Estimates, from a fitted model

Columns: ML-estimated work function Φ [eV]; ML-estimated mean atomic volume [Å³]; ML-estimated melting temperature T_m [K]; ML-estimated bulk modulus B [GPa]
CaCu is 2.85 25.1 847 35
SnLu$_2$O$_4$ is 4.25 14.92 1885 110
SrGe$_4$ is 3.84 22.3 932 56
Pt$_2$Ge is 5.10 16.12 1487 200
Eu$_3$TiZn$_3$Si$_4$ is 3.45 20.8 1440 64
Zr$_6$Ti is 3.90 22.5 1745 90
GeP$_2$S$_6$ is 5.30 24.5 721 14
RbMn2As2 is 1.88 24.2 1299 29